Calculated results with some random noise added

Within approximate HSE, a pair made of a substitutional tellurium dopant and the nitrogen interstitial in c-Si is found to have a binding energy (positive if they attract) (between neutral defects) of 1.55 eV.

Within approximate HSE, Be$_{\mathrm{i}}$ migration in hexagonal BN in P6$_{3}$/mmc (2+ charge state) is found to have a migration barrier (within the (0 0 1) plane) of 0.05 eV.

Within approximate HSE, Zr on Y's site next to interstitial O in cubic Y2O3 in Ia-3 is found to have a binding energy (positive if they attract) (Zr_Y(+1) + O_i(0) → Zr_Y–O_i(+1)) of 0.11 eV.

Within approximate HSE, Sn on In's site next to Zn on In's site in zinc-blende InP in F-43m is found to have a binding energy (positive if they attract) (between neutral defects) of 2.13 eV.

Within approximate HSE, a pair made of substitutional titanium on the zirconium site and a vacancy on the zirconium sublattice in monoclinic ZrO$_{2}$ in P2$_{1}$/c (remark: the host may rearrange around Ti_Zr–v_Zr(0); Ti_Zr–v_Zr can rearrange into a lower defect; the host may rearrange around v_Zr(0); v_Zr can rearrange into a lower defect) is found to have a binding energy (positive if they attract) (Ti_Zr(0) + v_Zr(0) → Ti_Zr–v_Zr(0)) of 0.58 eV.

Within approximate r²SCAN, Cu$_{\mathrm{i}}$ migration in rocksalt MgO in Fm$\bar{3}$m (1+ charge state) is found to have a migration barrier (in all three dimensions) of 0.47 eV.

Within approximate HSE, a pair made of substitutional fluorine on the oxygen site and substitutional fluorine on the oxygen site in HfZrO$_{4}$ in Pc (an ordered alloy) is found to have a binding energy (positive if they attract) (F_O(+1) + F_O(+1) → F_O–F_O(+2)) of -0.26 eV.

A vacancy on the silicon sublattice in sinoite (Si$_{2}$N$_{2}$O) was studied in approximate HSE (remark: the host may rearrange around v_Si(-2); v_Si(-3) may not be converged; v_Si can rearrange into a lower defect), where its transition level below conduction band (-2/-3) equals 2.8 eV.

Within approximate HSE, a pair made of a substitutional phosphorus dopant and the fluorine interstitial in diamond-cubic Ge is found to have a binding energy (positive if they attract) (P_Ge(+1) + F_i(-1) → P_Ge–F_i(0)) of 0.31 eV.

A pair made of substitutional silver on the zinc site and substitutional indium on the zinc site in B4 ZnO was studied in approximate HSE, where its transition level above valence band (+1/0) equals 1.09 eV.

Within approximate HSE, a pair made of substitutional fluorine on the oxygen site and a vacancy on the oxygen sublattice in ferroelectric orthorhombic HfO$_{2}$ is found to have a binding energy (positive if they attract) (between neutral defects) of 0.46 eV.

As on Si's site next to As on Si's site in 4H-SiC in P63mc was studied in approximate HSE (remark: a level of As_Si–As_Si(0) may be missing), where its transition level above valence band (+2/0) equals 3.21 eV.

Be on Al's site next to a vacancy of Al in zinc-blende AlAs in F-43m was studied in approximate HSE (remark: Be_Al–v_Al can rearrange into a lower defect; v_Al can rearrange into a lower defect), where its binding energy (positive if they attract) (Be_Al(-1) + v_Al(-1) → Be_Al–v_Al(-2)) equals 0.13 eV.

Within approximate HSE, Sc on Al's site next to interstitial N in wurtzite AlN in P63mc is found to have a binding energy (positive if they attract) (Sc_Al(0) + N_i(+2) → Sc_Al–N_i(+2)) of 0.11 eV.

Ga on Al's site next to a vacancy of Al in alpha-Al2O3 in R-3c was studied in approximate HSE (remark: Ga_Al–v_Al can rearrange into a lower defect), where its transition level above valence band (-2/-3) equals 2.26 eV.

Within approximate r²SCAN, B migration by the interstitial mechanism in Sc2O3 in Ia-3 (bixbyite, charge +3) is found to have a migration barrier (in all three dimensions) of 2.19 eV.

Within approximate HSE, a pair made of substitutional hafnium on the germanium site and substitutional silicon on the germanium site in alpha-quartz GeO$_{2}$ is found to have a binding energy (positive if they attract) (Hf_Ge(+1) + Si_Ge(0) → Hf_Ge–Si_Ge(+1)) of 0.04 eV.

Within approximate HSE, a pair made of substitutional carbon on the gallium site and substitutional carbon on the gallium site in wurtzite GaN is found to have a transition level above valence band (+1/0) of 2.65 eV.

F on O's site next to a vacancy of Si in α-quartz SiO2 in P3221 was studied in approximate HSE (remark: the host may rearrange around F_O(0)), where its binding energy (positive if they attract) (between neutral defects) equals 5.92 eV.

Within approximate HSE, F on O's site next to Ga on In's site in bixbyite In2O3 in Ia-3 is found to have a binding energy (positive if they attract) (F_O(+1) + Ga_In(0) → F_O–Ga_In(+1)) of 0.56 eV.

N on O's site next to interstitial Li in beta-Ga2O3 in C2/m was studied in approximate HSE, where its binding energy (positive if they attract) (N_O(0) + Li_i(+1) → N_O–Li_i(+1)) equals -0.21 eV.

Within approximate r²SCAN, Zr$_{\mathrm{i}}$ migration in zincblende ZnS in F$\bar{4}$3m (2+ charge state) is found to have a migration barrier (in all three dimensions) of 0.95 eV.

Within approximate HSE, Mo$_{\mathrm{i}}$ migration in fluorite-type CaF$_{2}$ in Fm$\bar{3}$m (2+ charge state) (remark: r2SCAN's barrier changed by -0.50 eV from the smaller supercell to the larger, so it may not be converged in the cell's size; The program warned of excitonic_instability at the lowest form or on the highest hop, so an electronic state may not be the lowest; At the highest saddle the closed shell isn't the lowest electronic state; If the spin changes on the way, to 2 unpaired electrons, the barrier in r2SCAN in the smaller cell could be as low as 3.77 eV; If the spin changes on the way, to 4 unpaired electrons, the barrier in r2SCAN could be as low as 2.74 eV; If the spin changes on the way, to 4 unpaired electrons, the barrier in HSE06 could be as low as 2.74 eV) is found to have a migration barrier (in all three dimensions) of 4.39 eV.

Co migration by the interstitial mechanism in HfSiO4 in I41/amd (zircon-type, charge +1, unpaired electrons: 2) was studied in approximate r²SCAN (remark: By the program's test, r2SCAN's top is a crossing of two electronic states, and not a smooth saddle), where its migration barrier (along [0 0 1]) equals 0.52 eV.

Within approximate HSE, Hf migration by the interstitial mechanism in BeO in P63mc (wurtzite, charge +2) is found to have a migration barrier (within the (0 0 1) plane) of 2.48 eV.

Within approximate HSE, a pair made of substitutional aluminum on the titanium site and substitutional magnesium on the titanium site in rutile (TiO$_{2}$) (remark: sensitive to the host's soft mode) is found to have a binding energy (positive if they attract) (between neutral defects) of 0.52 eV.

A pair made of substitutional aluminum on the gallium site and substitutional lithium on the zinc site in InGaZnO$_{4}$ in P2/m (an ordered alloy) was studied in approximate HSE, where its binding energy (positive if they attract) (between neutral defects) equals 0.22 eV.

Within approximate r²SCAN, vacancy-mediated gold diffusion on the niobium sublattice in bcc Nb in Im$\bar{3}$m is found to have a migration barrier (in all three dimensions) of 0.82 eV.

Within approximate HSE, vacancy-mediated nitrogen diffusion on the sulfur sublattice in bulk 2H-MoS$_{2}$ in P6$_{3}$/mmc (1+ charge state) (remark: In r2SCAN, at the highest saddle, a mostly empty level lies below the host's valence edge, so the defect may not quite hold this charge there) is found to have a migration barrier (within the (0 0 1) plane) of 3.53 eV.

Within approximate HSE, a pair made of substitutional fluorine on the oxygen site and substitutional yttrium on the tin site in α-SnO (remark: F_O–Y_Sn(0) has rearranged away from the named sites) is found to have a binding energy (positive if they attract) (Fermi level at the conduction band's bottom) of 0.65 eV.

Ag migration by the vacancy mechanism in Ta in Im-3m (bcc, on Ta's site, paired with a vacancy of Ta) was studied in approximate r²SCAN, where its migration barrier (in all three dimensions) equals 0.96 eV.

Within approximate r²SCAN, Cu$_{\mathrm{i}}$ migration in bulk 2H-WSe$_{2}$ in P6$_{3}$/mmc (1+ charge state) is found to have a migration barrier (within the (0 0 1) plane) of 0.46 eV.